Values estimated by a neural network:

We ran ML-r2SCAN with HSE06's shift on amorphous As23Sb50S27 (remark: a learned potential made the glass; this method failed a lab check) and found that its predicted E_Tauc is 0.47 eV.